Machine-learning estimates, not calculations

According to ML-r²SCAN+rVV10, P6/mmm YCu5(11-21) on R-3m RbPrSe2(10-14) (remark: this method failed a lab check: work of separation) has an interface separation energy of 1.12 J/m^2.
At the ML-r²SCAN+rVV10 level, F-43m InAs(110) on Pca21 ZrO2(100) shows an interface separation energy of 0.53 J/m^2.
According to ML-r²SCAN+rVV10, the ZrSiO4(110)/LaSF(001) interface has an interface separation energy of 0.47 J/m^2.
According to ML-r²SCAN+rVV10, Fd-3m HfMo2(110) on P63mc CdS(11-20) (remark: this method failed a lab check: work of separation) has an interface separation energy of 2.44 J/m^2.